Cs1 Fe4 O3 Pb1 Se4 Y1 [R-3]; ML-DFT-r2SCAN; elastic shear modulus: 17.1 GPa
La4 O4 S3 [Amm2]; ML-DFT-r2SCAN; elastic shear modulus: 36.7 GPa
S5 Se1 Si3 [C2/m]; ML-r2SCAN+rVV10; elastic shear modulus: 9.4 GPa
Mg1 Pd2 Tl1 [Fm-3m]; ML-DFT-r2SCAN; elastic shear modulus: 25.1 GPa
Ir16 Mn1 Si15 [Cm]; ML-DFT-r2SCAN; elastic shear modulus: 88 GPa
C8H12N2O4S2Zn [P2_1]; ML-r2SCAN+rVV10; elastic shear modulus: 8.4 GPa
FeCoP2 [P21/c]; ML-DFT-r2SCAN; elastic shear modulus: 146 GPa
Ga1 O2 Y3 Zn1 [P-1]; ML-DFT-r2SCAN; elastic shear modulus: 49 GPa